Within ML-r2SCAN, ScMgPd2 [Fm-3m] is found to have an imaginary part of the dielectric function at 633 nm of 5.9.
Within ML-r2SCAN, Sn2RhIn [Fm-3m] is found to have an imaginary part of the dielectric function at 633 nm of 27.6.